{"formula": "RbMgVO4", "sg": "Pnma, no. 62", "case": "neutral O vacancy (Vac_O), in the oxygen-rich limit", "xc": "ML-r2SCAN", "defect formation energy [eV]": 5.5}
{"formula": "PbSe(100) surface", "sg": "Fm-3m, no. 225", "case": "from the bulk band edges", "xc": "ML-r2SCAN+rVV10", "valence band maximum below the vacuum level [eV]": 4.4}
{"formula": "a-Si-Ti-O-N (cation ratio Si:Ti = 89:11, N/(N+O) = 0.2)", "xc": "ML-r2SCAN+rVV10", "remark": "a learned potential made the glass", "modulus of elasticity [GPa]": 96}
{"formula": "Pd", "case": "dilute limit of Bi doping", "xc": "ML-r2SCAN", "enthalpy of dissolution of the solute from its elemental form [eV]": -1.0}
{"formula": "cubic Nb3Sn (110)/tetragonal HgCdTe2 (100) [zincblende (110)]", "xc": "ML-r2SCAN+rVV10 with HSE06 band edges", "remark": "this method failed a lab check", "barrier height ΦBn [eV]": -0.3}
{"formula": "Sr5Pt2O9", "sg": "P321, no. 150", "case": "Pt vacancy (VPt)", "xc": "ML-r2SCAN with HSE06 band edges", "remark": "further charges may be stable", "(+/0) level relative to the valence band maximum [eV]": 0.6}
{"formula": "R-3m Sb(0001) on Fm-3m TaC(100)", "xc": "ML-r2SCAN+rVV10", "remark": "this method failed a lab check", "separation work [J/m^2]": 0.7}
{"formula": "Sn in Ti at 900 K", "xc": "ML-r2SCAN", "Gibbs free energy of grain boundary segregation [eV]": -0.2}